Formula & Space group & Method & Remark & Result \\
\hline
Al5Ba6N (11-20) & R-3c & ML-RPBE & - & energy of hydrogen adsorption with the revised Perdew–Burke–Ernzerhof (RPBE) functional -0.52 eV \\
InPO4(011)/BaAl2O4(0001) junction & - & ML-r2SCAN+rVV10 with HSE06 band edges & - & Ev(InPO4) - Ev(BaAl2O4) -0.39 eV \\
interface between Pb(001) and Mo-ended Mo2B(001) & - & ML-r2SCAN+rVV10 & this method failed a lab check & ideal work of separation 2.49 J/m^2 \\
SrBiOxNy glass (Sr:Bi = 51:49, O:N = 84:16) & - & ML-r2SCAN+rVV10 & a learned potential made the glass & elastic modulus (E) 39.9 GPa \\